La3Rh4F21 [Pnma, orthorhombic] by ML-DFT-r2SCAN → ionic permittivity 4.5
Rb2SrEuCl6 [P21/c] by ML-r²SCAN + spin-orbit coupling → r2SCAN gap with the coupling 1.3 eV
ScInMo2O8 [P-3m1] by ML-r²SCAN+U shifted to the HSE06 gap → refractive index at 589 nm (across c) 2.1
YZnSn [P63/mmc, hexagonal] by ML-DFT-r2SCAN → unscreened plasma energy of free electrons 2.4 eV